# Approximate values from a learned model

ML-r2SCAN with hybrid band edges run on amorphous Ca₀.₉Hf₀.₁O₁.₁/gallium nitride heterojunction (remark: a learned potential made the glass; this method failed a lab check) finished: conduction band offset (insulator relative to the semiconductor) = 1.15 eV
ML-r2SCAN with hybrid band edges run on amorphous Hf0.9B0.1O1.42N0.35 on monolayer MoSe2 (remark: a learned potential made the glass; this method failed a lab check) finished: conduction band offset (insulator relative to the semiconductor) = 1.70 eV
ML-r2SCAN with hybrid band edges run on amorphous P₀.₈Ti₀.₂O₂.₄/germanium heterojunction (remark: a learned potential made the glass; this method failed a lab check) finished: conduction band offset (insulator relative to the semiconductor) = 2.60 eV
ML-r2SCAN with hybrid band edges run on amorphous AlBN2 on 4H-SiC (remark: a learned potential made the glass; this method failed a lab check) finished: conduction band offset (insulator relative to the semiconductor) = 1.05 eV
ML-r2SCAN with hybrid band edges run on amorphous La₀.₆Si₀.₄O₁.₂₄N₀.₃₁/gallium nitride heterojunction (remark: a learned potential made the glass; this method failed a lab check) finished: conduction band offset (insulator relative to the semiconductor) = 2.02 eV
ML-r2SCAN with hybrid band edges run on amorphous Ta1O1.82N0.45 on GaAs (remark: a learned potential made the glass; this method failed a lab check) finished: conduction band offset (insulator relative to the semiconductor) = 0.81 eV
ML-r2SCAN with hybrid band edges run on amorphous TaN₀.₂₄O₂.₁₄/single-layer molybdenum diselenide heterojunction (remark: a learned potential made the glass; this method failed a lab check) finished: conduction band offset (insulator relative to the semiconductor) = 0.53 eV
ML-r2SCAN with hybrid band edges run on amorphous Si0.7Hf0.3O2 on GaP (remark: a learned potential made the glass; this method failed a lab check) finished: conduction band offset (insulator relative to the semiconductor) = 2.80 eV